Estimated by a model fitted to DFT

monoclinic HfO2 in P21/c, K_Hf substitution next to a Si atom occupying a Hf site; surrogate HSE06 (remark: shallow levels aren't counted); 0/-1 thermodynamic level (from VBM) 1.11 eV